Estimates, from a fitted model

# ML-estimated band gap [eV]; ML-estimated volume per atom [Å^3]; ML-estimated Debye temperature θ_D [kelvin]; ML-estimated bulk modulus [GPa]
YNaSe2 = 3.2 25 270 40.9
CaZnSiTe2O9 = 4.0 12.6 400 86
Pr3O4 = 3.5 16.0 350 126
Mg2GeS3.2Se0.8 (Pnma) = 2.8 21 340 53
Nd4Fe2S4F5 = 1.5 17.1 310 82
ZnW0.74Mo0.26O4 = 3.3 11.6 360 135
Rb0.9K0.1NdTe4 = 0.9 36 170 28.7
Dy0.8Ho0.2Al3Cl12 = 6.5 30 180 12.2